Surrogate-model predictions

beta-Ga2O3, molybdenum atom occupying a gallium lattice site adjacent to a nitrogen interstitial defect
functional: surrogate DFT-HSE06
remark: shallow levels aren't counted
transition level above valence band (+4/+3): 0.79 eV

4H-SiC (P6_3mc, #186), germanium atom occupying a silicon lattice site adjacent to a manganese interstitial defect
functional: ML-DFT-HSE06
remark: shallow levels aren't counted
transition level above valence band (0/-1): 3.14 eV

aluminum nitride AlN (P6_3mc, #186), As_{i} migration, wurtzite, +1 charge state
functional: ML-DFT-r2SCAN
migration barrier: 1.13 eV

α-quartz SiO2 (P3221), vacancy of O next to interstitial K
functional: ML-estimated DFT-HSE06
binding energy (positive if they attract) (between neutral defects): 1.57 eV

θ-Al2O3, hafnium atom occupying an aluminum lattice site adjacent to a tin atom occupying an aluminum lattice site
functional: ML-DFT-HSE06
binding energy (positive if they attract) (Hf_Al(+1) + Sn_Al(+1) → Hf_Al–Sn_Al(+2)): -0.51 eV

wurtzite GaN (P6_3mc, #186), zirconium atom occupying a gallium lattice site adjacent to a fluorine interstitial defect
functional: ML-DFT-HSE06
remark: shallow levels aren't counted
transition level above valence band (+1/0): 0.24 eV

monoclinic ZrO2 (P21/c), Sc on Zr's site next to interstitial K
functional: ML-estimated DFT-HSE06
remark: shallow levels aren't counted
transition level above valence band (+1/0): 0.42 eV

monoclinic HfO2, lutetium atom occupying a hafnium lattice site adjacent to a tellurium atom occupying an oxygen lattice site
functional: ML-DFT-HSE06
binding energy (positive if they attract) (Lu_Hf(-1) + Te_O(+6) → Lu_Hf–Te_O(+5)): 1.78 eV

GaAs (F-43m), Ni migration by the interstitial mechanism, zinc-blende, charge +2
functional: ML-predicted DFT-r2SCAN
migration barrier: 0.69 eV

Si2N2O (Cmc2_1, #36), titanium atom occupying a silicon lattice site adjacent to a silicon vacancy
functional: ML-predicted DFT-HSE06
binding energy (positive if they attract) (between neutral defects): 1.05 eV

HfZrO4 (Pc), W on Hf's site next to interstitial Li, an ordered alloy
functional: ML-DFT-HSE06
remark: shallow levels aren't counted
transition level above valence band (-3/-5): 5.35 eV

hexagonal La2O3 (P-3m1), Cl on O's site next to interstitial Cu
functional: ML-estimated DFT-HSE06
binding energy (positive if they attract) (Cl_O(+1) + Cu_i(-1) → Cl_O–Cu_i(0)): 0.64 eV

bixbyite In2O3, cadmium atom occupying an indium lattice site adjacent to a zinc atom occupying an indium lattice site
functional: ML-predicted DFT-HSE06
remark: shallow levels aren't counted
transition level above valence band (0/-1): 1.37 eV

molybdenite (MoS2) (P6_3/mmc, #194), fluorine atom occupying a sulfur lattice site adjacent to a tin atom occupying a molybdenum lattice site
functional: ML-estimated DFT-HSE06
binding energy (positive if they attract) (between neutral defects): 1.48 eV

c-Si, substitutional arsenic adjacent to substitutional palladium
functional: ML-estimated DFT-HSE06
remark: shallow levels aren't counted
transition level above valence band (0/-1): 1.02 eV

zinc blende SiGe, tin atom occupying a silicon lattice site adjacent to a silicon vacancy, modeled as an ordered alloy
functional: ML-estimated DFT-HSE06
binding energy (positive if they attract) (between neutral defects): 0.28 eV

zinc telluride ZnTe (F-43m, #216), fluorine–vacancy pair moving on the tellurium sublattice, zinc-blende, +1 charge state
functional: ML-estimated DFT-HSE06
migration barrier: 1.92 eV

romarchite (SnO), zinc atom occupying a tin lattice site adjacent to a sodium interstitial defect
functional: surrogate DFT-HSE06
binding energy (positive if they attract) (Zn_Sn(0) + Na_i(+1) → Zn_Sn–Na_i(+1)): 0.23 eV

indium gallium zinc oxide InGaZnO4 (P2/m, #10), hafnium atom occupying an indium lattice site adjacent to a sodium atom occupying a gallium lattice site, modeled as an ordered alloy
functional: ML-predicted DFT-HSE06
remark: shallow levels aren't counted
transition level above valence band (0/-1): 0.75 eV